Approximate values from a learned model for known or invented materials:

ML-DFT-r2SCAN gives Na2ThWN4 (space group Pc) a static relative permittivity of 12.8. ML-r2SCAN+rVV10 with HSE06 band edges predicts that α-In2Se3 monolayer (octahedral In down) supported on Ca2N (remark: this method failed a lab check) has a Schottky barrier Φn of -0.22 eV. ML-DFT-r2SCAN predicts that a-Zr72Al18N10 (2.970 g/cm3) (remark: a learned potential made the glass) has a static relative permittivity εr of 17.9. ML-DFT-HSE06 gives the Te(Bi) defect in half-Heusler DyNiBi (remark: further charges may be stable; 4f levels left out) an ε(+/0) − Ev of 0.26 eV.